compound; space group; system; functional; remark; result
interface between a-Y0.6Nb0.4O1.16N0.5 and monolayer WSe2; -; -; ML-r²SCAN with hybrid band edges; "a learned potential made the glass; this method failed a lab check"; ΔE_c (Y0.6Nb0.4O1.16N0.5 relative to WSe2) 1.34 eV
monolayer MoSi2N4/Ga(010); -; -; ML-r²SCAN+rVV10; -; unrelaxed work of adhesion 0.25 J/m²
Al0.375Ga0.625N/In0.0625Al0.9375N, coherently strained to (0001)-oriented GaN; -; -; ML-HSE06 + spin-orbit coupling; this method failed a lab check; electron barrier from Al0.375Ga0.625N into In0.0625Al0.9375N 0.55 eV
RbCa4P3; P4/mmm; (001) surface; ML-r²SCAN+rVV10; -; valence band maximum below the vacuum level 2.54 eV
TiPt3/GaAs(110) interface; -; -; ML-r²SCAN with HSE06 band edges; this method failed a lab check; n-type Schottky barrier 0.59 eV
BaZr/a-HfSiO4 interface; -; -; ML-DFT-r2SCAN; "a learned potential made the glass; this method failed a lab check"; WF_eff 3.61 eV
tetragonal Al4GaZn4; I4/mmm; -; ML-DFT-r2SCAN; -; average linear thermal expansion coefficient at 300 K 22.1 ppm/°C
amorphous Ag56Zn44 oxide; -; -; ML-r²SCAN+rVV10; a learned potential made the glass; formation energy E_f -0.91 eV atom⁻¹